Machine-learning estimates, not calculations

ML-r2SCAN+rVV10 run on Pnma NiGe(101) on P6322 Ni3N(0001) finished: interface separation energy = 3.87 J/m²
ML-r2SCAN+rVV10 run on In2Ge2O7 (010) [C2/m] with a ScAlCO (10-11) [R-3m] overlayer finished: interface separation energy = 2.44 J/m²
ML-r2SCAN+rVV10 run on NdB6 (111) [Pm-3m] with a LaPd3 (110) [Pm-3m] overlayer finished: interface separation energy = 2.44 J/m²
ML-r2SCAN+rVV10 run on CuPd(110) on Ni2B(112) (CuAl2 structure) (remark: this method has passed no lab check, and failed one on pairs that react) finished: work of interfacial separation per unit area = 3.85 J/m²
ML-r2SCAN+rVV10 run on PdGa (100) [P213] with a Cu (111) [Fm-3m] overlayer finished: interface separation energy = 2.68 J/m²
ML-r2SCAN+rVV10 run on ZnS (111)B [F-43m] with a Cs2ZrCl6 (111) [Fm-3m] overlayer finished: interface separation energy = 0.44 J/m²
ML-r2SCAN+rVV10 run on Bi2O3 (010) [P21/c] with a MoSe2 (0001) [P63/mmc] overlayer finished: interface separation energy = 0.25 J/m²
ML-r2SCAN+rVV10 run on V3B2 (201) [P4/mbm] with a ScAl3 (110) [Pm-3m] overlayer finished: interface separation energy = 3.6 J/m²
ML-r2SCAN+rVV10 run on TiSi2 (010) [Fddd] with a TmIn3 (111) [Pm-3m] overlayer finished: interface separation energy = 1.95 J/m²
ML-r2SCAN+rVV10 run on RbSmSe2 (10-14) [R-3m] with an InTaO4 (110) [P2/c] overlayer finished: interface separation energy = 0.86 J/m²
ML-r2SCAN+rVV10 run on Im-3m W(100) on I4/mmm Pt2Si(100) finished: interface separation energy = 4.39 J/m²
ML-r2SCAN+rVV10 run on Cu (111) [Fm-3m] with a Pd4Se (110) [P-421c] overlayer finished: interface separation energy = 3.26 J/m²
ML-r2SCAN+rVV10 run on R-3m BaSiF6(11-20) on Pmn21 Cu2HgSiS4(010) finished: interface separation energy = 0.24 J/m²
ML-r2SCAN+rVV10 run on CdO (100) [Fm-3m] with a TiW (100) [Fd-3m] [bcc (100)] overlayer (remark: this method failed a lab check: work of separation) finished: interface separation energy = 4 J/m²
ML-r2SCAN+rVV10 run on MoP (0001) [P-6m2] with a MgAg (110) [Pm-3m] overlayer finished: interface separation energy = 3.03 J/m²
ML-r2SCAN+rVV10 run on Ir (100) [Fm-3m] with a Zr3O (0001) [R-3c] overlayer finished: interface separation energy = 6.42 J/m²
ML-r2SCAN+rVV10 run on LaPb3 (111) [Pm-3m] with a Ni3P (110) [I-4] overlayer finished: interface separation energy = 1.88 J/m²
ML-r2SCAN+rVV10 run on ZnCl2 (010) [Pna21] with a TiO2 (110) [P42/mnm] overlayer finished: interface separation energy = 0.71 J/m²
ML-r2SCAN+rVV10 run on P6/mmm La10Si8O3(10-10) on I4/mmm In(110) finished: interface separation energy = 1.58 J/m²
ML-r2SCAN+rVV10 run on Fm-3m NiSi2(111) on Pnma Cr3C2(001) finished: interface separation energy = 3.47 J/m²
ML-r2SCAN+rVV10 run on Ce (111) on LaInO3 (001) (orthorhombic perovskite structure) (remark: this method failed a lab check: a work of adhesion's change between two substrates) finished: work of interfacial separation per unit area = 3.29 J/m²
ML-r2SCAN+rVV10 run on PdCoO2 (01-15) [R-3m] with a Sr (0001) [P63/mmc] overlayer finished: interface separation energy = 2.97 J/m²
ML-r2SCAN+rVV10 run on Ti2O3 (11-20) [R-3c] with a K (110) [Im-3m] overlayer finished: interface separation energy = 0.61 J/m²
ML-r2SCAN+rVV10 run on Si (100) [Fd-3m] with a ZrSi (001) [Cmcm] overlayer (remark: this method failed a lab check: work of separation) finished: interface separation energy = 2.19 J/m²
ML-r2SCAN+rVV10 run on Pnma SrZrO3(001) on Pm-3m CsHgF3(110) finished: interface separation energy = 1.58 J/m²
ML-r2SCAN+rVV10 run on Pt3Ge2 (100) [Pnma] with a La (111) [Fm-3m] overlayer finished: interface separation energy = 3.96 J/m²
ML-r2SCAN+rVV10 run on InAs (110) [F-43m] with a CuCl (110) [F-43m] overlayer finished: interface separation energy = 0.52 J/m²
ML-r2SCAN+rVV10 run on MgPd (110) [Pm-3m] with a TiC (100) [Fm-3m] overlayer finished: interface separation energy = 1.92 J/m²
ML-r2SCAN+rVV10 run on Pbcn Mo2C(010) on P63/mmc NbSe2(0001) finished: interface separation energy = 2.06 J/m²
ML-r2SCAN+rVV10 run on P-3m1 PdTe2(0001) on Fd-3m ScNi2(111) finished: interface separation energy = 2.68 J/m²
ML-r2SCAN+rVV10 run on I4/mmm Mn2Au(001) on P-3m1 Co2AlSi2(0001) finished: interface separation energy = 3.5 J/m²
ML-r2SCAN+rVV10 run on BiInO3 (010) [Pna21] with a LaRh (010) [Cmcm] overlayer (remark: this method failed a lab check: work of separation) finished: interface separation energy = 1.69 J/m²